Rough figures, taken from calculations and perturbed at random

At the approximate HSE06 hybrid DFT level, the Hf_{Zr}-Ti_{Zr} complex in baddeleyite (zirconium dioxide) shows a complex binding energy (Hf_{Zr}⁰ + Ti_{Zr}²⁻ ⇌ (Hf_{Zr}–Ti_{Zr})²⁻, energy cost of separating the pair) of -0.33 eV. According to approximate HSE06 hybrid DFT, the Ba_{Hf}-Si_{Hf} complex in monoclinic hafnia (P2₁/c) has a complex binding energy (Ba_{Hf}²⁻ + Si_{Hf}⁰ ⇌ (Ba_{Hf}–Si_{Hf})²⁻, energy cost of separating the pair) of 1.26 eV. At the approximate HSE06 hybrid DFT level, B on Si's site next to C on O's site in alpha-quartz SiO2 (P3221) shows a charge-state transition level (1-/2-) referenced to the VBM of 6.4 eV. According to approximate HSE06 hybrid DFT, the As_{Ge}-V_{Ge} complex in tetragonal germania (remark: the host may rearrange around As_Ge–v_Ge(0); As_Ge–v_Ge can rearrange into a lower defect; v_Ge(0) can rearrange into a lower defect; the host may rearrange around v_Ge(0); v_Ge can rearrange into a lower defect) has a complex binding energy (neutral pair from neutral constituents, energy cost of separating the pair) of 2.8 eV. According to approximate r2SCAN meta-GGA, nitrogen hopping between interstitial positions in zircon-type ZrSiO₄ (q=+3) has an E_m (3D) of 2.74 eV. At the approximate HSE06 hybrid DFT level, Hf on Al's site in wurtzite AlN (P63mc) shows a charge-state transition level (0/1-) referenced to the VBM of 4.69 eV. At the approximate r2SCAN meta-GGA level, Mg migration by the vacancy mechanism in GaAs (F-43m) (zinc-blende, on Ga's site, paired with a vacancy of Ga, charge -4) (remark: The guest and the vacancy have formal charges of one sign, so they may repel, and be kept together only by the definition; In r2SCAN a form with the empty site further from the guest, or the host further rearranged, lies up to 0.2 eV below the lowest compact form; The r2SCAN search in 216 sites also met a path whose top is at only about 1.8 eV) shows an E_m (3D) of 2.65 eV. At the approximate HSE06 hybrid DFT level, the Sn_{Si}-Feᵢ complex in diamond cubic silicon (Fd3̄m) shows a charge-state transition level (1+/0) under the CBM of 0.25 eV. At the approximate HSE06 hybrid DFT level, phosphorus replacing silicon complexed with vanadium replacing silicon in 4H-silicon carbide shows a complex binding energy (neutral pair from neutral constituents, energy cost of separating the pair) of 1.35 eV. At the approximate HSE06 hybrid DFT level, C on O's site next to Y on Hf's site in HfZrO4 (Pc) (an ordered alloy) (remark: the host may rearrange around C_O–Y_Hf(+5); C_O–Y_Hf(+5) may not be converged; the host may rearrange around C_O–Y_Hf(+3)) shows a charge-state transition level (5+/3+) referenced to the VBM of 2.2 eV. According to approximate HSE06 hybrid DFT, the Al_{C}-P_{C} complex in diamond (carbon) has a complex binding energy (Al_{C}¹⁺ + P_{C}¹⁺ ⇌ (Al_{C}–P_{C})²⁺, energy cost of separating the pair) of -0.53 eV. According to approximate HSE06 hybrid DFT, the Li_{Ga}-Hᵢ complex in β-gallium(III) oxide (C2/m) has a charge-state transition level (1+/0) referenced to the VBM of 1.33 eV.